ML-r2SCAN meta-GGA predicts that BaLa2ZnO5 in Immm, #71 (remark: without LO-TO splitting) has a top optical phonon of 645 cm⁻¹.
ML-r2SCAN meta-GGA predicts that MnZrSi5 in I4mm, #107 has an estimated band gap of 0.00 eV.
ML-r2SCAN+rVV10 predicts that Pnma LaYO3(100)/R-3c Ga2O3(0001) (remark: this method failed a lab check) has a work of separation of 1.76 J/m².
ML-r2SCAN meta-GGA gives the (201) surface of PbTiS2 in P213, #198 a work function of 4.23 eV.
ML-r2SCAN meta-GGA predicts that MnRuRhZn in F-43m has a plasma frequency of 3.35 eV.
ML-r2SCAN with HSE06 band edges gives TiB/AlN(0001) (remark: this method failed a lab check) an electron barrier of 2.92 eV.
ML-r2SCAN with HSE06's shift gives amorphous SiBAlPOx (Si:B:Al:P = 64:21:9:6) (remark: a learned potential made the glass; this method failed a lab check) an estimated Tauc gap of 7.75 eV.
ML-r2SCAN+rVV10 predicts that amorphous SiTeS (atomic ratio Si:Te:S = 40:30:30) (remark: a learned potential made the glass) has a density of 3.17 g/cm³.
ML-r2SCAN meta-GGA predicts that Na2SrTi13MnS28 in Cmm2 has a bulk modulus of 35.0 GPa.
ML-r2SCAN with HSE06 band edges predicts that Al on Ge's site in GeSi7 in P-43m (remark: further charges may be stable) has a transition level above valence band (0/-1) of 0.03 eV.
ML-r2SCAN meta-GGA predicts that amorphous SiO2/HfO2 with an oxide layer of 75% Po and 25% V (remark: a learned potential made the glass; this method failed a lab check; the HfO2 is largely crystalline) has a threshold shift of -0.856 V.
ML-r2SCAN+rVV10 predicts that Sc6Hf2Se in P-62m, #189 has an energy of formation of -0.34 eV per atom.